Estimates from a network trained on simulations for known or invented materials:

Calculations on Si0.71Y0.23Al0.06O1.129N0.484 glass with an ML model of a learned potential yield a density of 3.27 g/cm³.
Calculations on Sc2TiNb5GeN8 in C2/m, No. 12 with ML-r2SCAN meta-GGA yield a shear modulus of 141 GPa.
Calculations on SmHP4O12 in P-1, No. 2 with ML-r²SCAN and HSE06 yield a static dielectric constant of 5.94.
Calculations on InGaSb (50% In)/InAlAs (75% In), coherently strained to (001)-oriented In0.25Al0.75Sb with ML-HSE06 with spin–orbit coupling (remark: this method failed a lab check) yield a hole barrier from the first layer into the second of 0.52 eV.
Calculations on 1L SnSe supported on TiSe2 with ML-r²SCAN+rVV10 yield a unrelaxed work of separation of 0.38 J/m².
With ML-r2SCAN meta-GGA, we obtain for Y3ZnAg3Au4 in Immm, No. 71 a phonon-limited resistivity at 300 K of 31.7 μΩ cm.
Calculations on Li2AgP2O7 in C2/c, No. 15 with ML-HSE06 hybrid DFT yield a predicted band gap of 2.46 eV.
With ML-r2SCAN meta-GGA, we obtain for the (112) surface plane of AgGaP2O7 in P2_1/c, No. 14 an ionization energy of 6.92 eV.
Calculations on YTl2Ni6Pt3S10 in P-6m2 with ML-r2SCAN meta-GGA yield a phonon-limited resistivity at 300 K of 74 μΩ cm.
Calculations on a VFe/AlGaN2(0001) stack with ML-r2SCAN meta-GGA yield an interface energy of 1.79 J/m².
With ML-r²SCAN+rVV10, we obtain for 86.5HfO2·8.1La2O3·5.4SiO2 glass (remark: a learned potential made the glass) a density of 8.60 g/cm³.
Calculations on W3Ta on amorphous HfO2 with 4.5 O/nm² between them with ML-r2SCAN meta-GGA (remark: a learned potential made the glass) yield a unrelaxed work of separation of 3.41 J/m².